Machine-learning estimates, not calculations

surrogate r2SCAN+rVV10 gives the layered perovskite Ca₃Ti₂O₇(100)/rhombohedral Ba₂NF(101̄4) interface a work of separation of 1.39 J/m2.
surrogate r2SCAN+rVV10 gives the interface between Y(0001) and YAlO₃(100) (remark: this method failed a lab check: a work of adhesion's change between two substrates) a work of separation of 2.02 J/m2.
surrogate r2SCAN+rVV10 gives the NaCl-type InTe(100)/tetragonal CdZnTe₂(001) [zincblende (100)] interface (remark: this method failed a lab check: work of separation) a work of separation of 0.5 J/m2.
surrogate r2SCAN+rVV10 gives the hexagonal La(0001)/cubic TaIr₃(110) interface a work of separation of 4.48 J/m2.
surrogate r2SCAN+rVV10 predicts that the orthorhombic PbBr₂(001)/monoclinic ScNbO₄(010) interface has a work of separation of 0.37 J/m2.
surrogate r2SCAN+rVV10 predicts that the interface between Os(0001) and baddeleyite-structured HfO₂(1̄11) (remark: this method failed a lab check: a work of adhesion's change between two substrates) has a work of separation of 1.51 J/m2.
surrogate r2SCAN+rVV10 gives the tetragonal ZrH₂(101)/bct In(110) interface a work of separation of 1.34 J/m2.
surrogate r2SCAN+rVV10 predicts that Pmmn Cu3Sn(100) on R-3 ZnPtF6(01-12) (remark: this method failed a lab check: work of separation) has a work of separation of 0.98 J/m2.
surrogate r2SCAN+rVV10 gives the D019 Ti₃Al(101̄0)/rhombohedral Sb(0001) interface a work of separation of 2.43 J/m2.
surrogate r2SCAN+rVV10 gives the monoclinic Y₂MoO₆(010)/rhombohedral Ga₂O₃(011̄2) interface a work of separation of 2.05 J/m2.
surrogate r2SCAN+rVV10 gives the tetragonal MoO₂(001)/orthorhombic Mo₂C(111) interface a work of separation of 3.12 J/m2.
surrogate r2SCAN+rVV10 predicts that Fm-3m Co2MnGe(110) on Fd-3m ZnAl2S4(110) (remark: this method failed a lab check: work of separation) has a work of separation of 1.39 J/m2.
surrogate r2SCAN+rVV10 gives the tetragonal RbN₃(100)/GaSe(0001) [P6₃/mmc] interface a work of separation of 0.25 J/m2.
surrogate r2SCAN+rVV10 gives the cubic ZrRh₃(111)/cubic CdTe(111)B interface (remark: this method failed a lab check: work of separation) a work of separation of 2.09 J/m2.
surrogate r2SCAN+rVV10 gives the tetragonal Sn(101)/cubic HfC(100) interface a work of separation of 1.61 J/m2.
surrogate r2SCAN+rVV10 gives the interface between Fe(110) and TiSi(110) (remark: this method has passed no lab check, and failed one on pairs that react) a work of separation of 3.53 J/m2.
surrogate r2SCAN+rVV10 predicts that P4/mmm BaNb4O6(001) on I4/mcm Hf2Si(001) has a work of separation of 2.92 J/m2.
surrogate r2SCAN+rVV10 gives the hexagonal Cd(0001)/B2 NdHg(110) interface a work of separation of 1.52 J/m2.
surrogate r2SCAN+rVV10 predicts that the interface between Rh(111) and Pd-terminated PdCoO₂(0001) (remark: this method has passed no lab check, and failed one on pairs that react) has a work of separation of 4.67 J/m2.
surrogate r2SCAN+rVV10 gives Pm-3m HoTl(110) on P21/c TaON(100) (remark: this method failed a lab check: work of separation) a work of separation of 1.93 J/m2.
surrogate r2SCAN+rVV10 gives Fm-3m YP(100) on Fm-3m LiF(100) (remark: this method failed a lab check: work of separation) a work of separation of 0.47 J/m2.
surrogate r2SCAN+rVV10 gives the cubic Mo₃Si(111)/orthorhombic LaOS(110) interface (remark: this method failed a lab check: work of separation) a work of separation of 2.1 J/m2.
surrogate r2SCAN+rVV10 predicts that the body-centered cubic Li(111)/hexagonal K₃As(0001) interface (remark: this method failed a lab check: work of separation) has a work of separation of 0.63 J/m2.
surrogate r2SCAN+rVV10 gives the cubic K₂Pt(111)/hexagonal MoS₂(0001) interface a work of separation of 0.39 J/m2.